Estimates for ideal, clean interfaces

At the ML-r2SCAN+rVV10 level, P21/c Co2Al9(001) on I4/mmm Sr2ZnN2(001) (remark: this method failed a lab check: work of separation) shows a work of separation of 1.93 J m⁻². According to ML-r2SCAN+rVV10, ZrS (001) on Na (100) has a work of separation of 0.5 J m⁻². At the ML-r2SCAN+rVV10 level, P6222 CrSi2(10-10) on I-42m Cu2HgGeS4(110) shows a work of separation of 2.1 J m⁻². At the ML-r2SCAN+rVV10 level, Pm (0001) on PbSe (111) (remark: this method failed a lab check: work of separation) shows a work of separation of 1.92 J m⁻². At the ML-r2SCAN+rVV10 level, I4/mmm Ca4Sb2O(001) on P2/c MgWO4(010) shows a work of separation of 0.94 J m⁻². According to ML-r2SCAN+rVV10, Fm-3m Ni(100) on P-3m1 Pd3P2S8(0001) (remark: this method failed a lab check: work of separation) has a work of separation of 1.24 J m⁻². At the ML-r2SCAN+rVV10 level, SiC2N4 (100) on AgInO2 (01-12) shows a work of separation of 0.94 J m⁻². At the ML-r2SCAN+rVV10 level, GeSe (100) on Pb2O3 (10-2) shows a work of separation of 0.77 J m⁻². At the ML-r2SCAN+rVV10 level, PtCoO2 (0001) on Ni2B (101) shows a work of separation of 5.47 J m⁻². At the ML-r2SCAN+rVV10 level, ZrB12 (100) on ScSe (100) shows a work of separation of 2.16 J m⁻². At the ML-r2SCAN+rVV10 level, Ag2SeO4 (001) on SrAu2O4 (100) shows a work of separation of 1.58 J m⁻². According to ML-r2SCAN+rVV10, AgInO2 (01-12) on Si2CN4 (100) has a work of separation of 1.37 J m⁻². At the ML-r2SCAN+rVV10 level, BaZrN2 (001) on Ba2ZrO4 (001) shows a work of separation of 1.48 J m⁻². At the ML-r2SCAN+rVV10 level, Fm-3m PrH2(110) on P4/nmm Ba2OTe(001) (remark: this method failed a lab check: work of separation) shows a work of separation of 0.4 J m⁻². At the ML-r2SCAN+rVV10 level, a film of Ru (0001) on Zr-ended SrZrO3 (010) (orthorhombic perovskite type) (remark: this method failed a lab check: a work of adhesion's change between two substrates) shows a work of separation of 1.7 J m⁻². According to ML-r2SCAN+rVV10, BiI3 (0001) on Ca2PI (0001) has a work of separation of 0.14 J m⁻². At the ML-r2SCAN+rVV10 level, Pd(001) on Sc2Si2O7(110) (thortveitite structure) (remark: this method failed a lab check: a work of adhesion's change between two substrates) shows a work of separation of 0.98 J m⁻². According to ML-r2SCAN+rVV10, Pm-3n Cr3Si(110) on Pnma Pt2Ge3(100) has a work of separation of 4.61 J m⁻². At the ML-r2SCAN+rVV10 level, InGaSb2 (112) [zincblende (110)] on SnS2 (0001) shows a work of separation of 0.17 J m⁻². At the ML-r2SCAN+rVV10 level, Cu (110) on ZrSi2 (010) shows a work of separation of 3.81 J m⁻². According to ML-r2SCAN+rVV10, TiN (100) on TbAs (100) has a work of separation of 1.08 J m⁻². At the ML-r2SCAN+rVV10 level, a film of Mg (0001) on YVO4 (100) (zircon type) (remark: this method failed a lab check: a work of adhesion's change between two substrates) shows a work of separation of 0.75 J m⁻². At the ML-r2SCAN+rVV10 level, Fd-3m LiZn(111) on P43212 ZnP2(001) (remark: this method failed a lab check: work of separation) shows a work of separation of 1.2 J m⁻². According to ML-r2SCAN+rVV10, NaYS2 (0001) on SrY2O4 (100) has a work of separation of 0.83 J m⁻².